Approximate values from a learned model for known or invented materials

ML-BEEF-vdW, on RPBE's structures run on InTi3N3 (P4/nmm), (101) surface finished: adsorption energy of CO by BEEF-vdW = -1.22 eV
ML-r²SCAN run on CaYZn4 (Immm, orthorhombic) finished: bulk modulus = 59 GPa